Calculated results with some random noise added

{"formula": "wurtzite GaN", "sg": "P63mc", "case": "F_i interstitial beside beryllium substituting for gallium", "xc": "approximate HSE06", "remark": "Be_Ga–F_i can rearrange into a lower defect", "CBM-referenced depth of ε(0/-1) [eV]": 1.67}
{"formula": "bixbyite Y2O3", "case": "Hf substituting for Y", "xc": "approximate HSE06", "+1/0 transition level relative to the CBM (downward) [eV]": 1.03}